Surrogate-model predictions.

formula, symmetry, theory, absorption threshold for vertical transitions at α = 10 μm⁻¹ [eV]
Cs₂SrSnTe₄, "I4̄2m, No. 121", ML-r2SCAN+rVV10 shifted to the HSE06 gap, 2.69
RbNiF3, P63/mmc, ML-r2SCAN+U shifted to the HSE06 gap, 7.05